Surrogate-model predictions for materials that may not exist (not first-principles results):

We ran ML-r2SCAN+rVV10 with HSE06 band edges on monolayer PtTe2 on PdBi2 (remark: this method failed a lab check) and found that its Φ$_{Bn}$ is 0.5 eV.

When monolayer BiOCl supported on CoSi$_{2}$(111) is calculated with ML-r2SCAN+rVV10 with HSE06 band edges (remark: this method failed a lab check), the Φ$_{Bn}$ is 0.2 eV.

We ran ML-r2SCAN+rVV10 with HSE06 band edges on monolayer PbI2 on Pd(111) (remark: this method failed a lab check) and found that its Φ$_{Bn}$ is 0.7 eV.

When monolayer GeS supported on 1T-TaSe$_{2}$ is calculated with ML-r2SCAN+rVV10 with HSE06 band edges (remark: this method failed a lab check), the Φ$_{Bn}$ is 1.8 eV.

When monolayer SnS$_{2}$ supported on Mg(0001) is calculated with ML-r2SCAN+rVV10 with HSE06 band edges (remark: this method failed a lab check), the Φ$_{Bn}$ is 0.5 eV.

When monolayer phosphorene supported on Ir(110) is calculated with ML-r2SCAN+rVV10 with HSE06 band edges (remark: this method failed a lab check), the Φ$_{Bn}$ is 0.5 eV.

We ran ML-r2SCAN+rVV10 with HSE06 band edges on monolayer SnSe$_{2}$ supported on Ag(110) (remark: this method failed a lab check) and found that its Φ$_{Bn}$ is 0.0 eV.

When monolayer MoSSe (Se side down) supported on Ti$_{3}$C$_{2}$Cl$_{2}$ is calculated with ML-r2SCAN+rVV10 with HSE06 band edges (remark: this method failed a lab check), the Φ$_{Bn}$ is 1.0 eV.

We ran ML-r2SCAN+rVV10 with HSE06 band edges on monolayer GaSe supported on Co(0001) (remark: this method failed a lab check) and found that its Φ$_{Bn}$ is 0.7 eV.

When monolayer ZrSe$_{2}$ supported on VSe$_{2}$ is calculated with ML-r2SCAN+rVV10 with HSE06 band edges (remark: this method failed a lab check), the Φ$_{Bn}$ is 0.4 eV.

We ran ML-r2SCAN+rVV10 with HSE06 band edges on monolayer WSe2 on Ag(110) (remark: this method failed a lab check) and found that its Φ$_{Bn}$ is 0.5 eV.

When monolayer α-In$_{2}$Se$_{3}$ (octahedral In down) supported on Au(111) is calculated with ML-r2SCAN+rVV10 with HSE06 band edges (remark: this method failed a lab check), the Φ$_{Bn}$ is -0.4 eV.

We ran ML-r2SCAN+rVV10 with HSE06 band edges on monolayer MoSe$_{2}$ supported on ZrSiSe (remark: this method failed a lab check) and found that its Φ$_{Bn}$ is 1.2 eV.

We ran ML-r2SCAN+rVV10 with HSE06 band edges on monolayer Sb$_{2}$Te$_{3}$ supported on ZrN(100) (remark: this method failed a lab check) and found that its Φ$_{Bn}$ is -0.4 eV.

We ran ML-r2SCAN+rVV10 with HSE06 band edges on monolayer SnS$_{2}$ supported on Ni(111) (remark: this method failed a lab check) and found that its Φ$_{Bn}$ is 0.3 eV.

We ran ML-r2SCAN+rVV10 with HSE06 band edges on monolayer phosphorene supported on Ti(10$\bar{1}$1) (remark: this method failed a lab check) and found that its Φ$_{Bn}$ is 0.9 eV.

When monolayer GaTe supported on VN(100) is calculated with ML-r2SCAN+rVV10 with HSE06 band edges (remark: this method failed a lab check), the Φ$_{Bn}$ is 0.4 eV.

When monolayer BiOCl supported on Ti$_{3}$C$_{2}$Cl$_{2}$ is calculated with ML-r2SCAN+rVV10 with HSE06 band edges (remark: this method failed a lab check), the Φ$_{Bn}$ is 0.0 eV.

We ran ML-r2SCAN+rVV10 with HSE06 band edges on monolayer SnS supported on Cr(110) (remark: this method failed a lab check) and found that its Φ$_{Bn}$ is 1.0 eV.

When monolayer WSSe (S side down) supported on TaC(100) is calculated with ML-r2SCAN+rVV10 with HSE06 band edges (remark: this method failed a lab check), the Φ$_{Bn}$ is 0.2 eV.

We ran ML-r2SCAN+rVV10 with HSE06 band edges on monolayer SnSe supported on Ag(100) (remark: this method failed a lab check) and found that its Φ$_{Bn}$ is 0.6 eV.

When monolayer Bi$_{2}$Te$_{3}$ supported on Ni(100) is calculated with ML-r2SCAN+rVV10 with HSE06 band edges (remark: this method failed a lab check), the Φ$_{Bn}$ is -0.6 eV.

When monolayer GaS supported on NiSi$_{2}$(110) is calculated with ML-r2SCAN+rVV10 with HSE06 band edges (remark: this method failed a lab check), the Φ$_{Bn}$ is 1.1 eV.

We ran ML-r2SCAN+rVV10 with HSE06 band edges on monolayer InSe supported on Os(0001) (remark: this method failed a lab check) and found that its Φ$_{Bn}$ is 0.7 eV.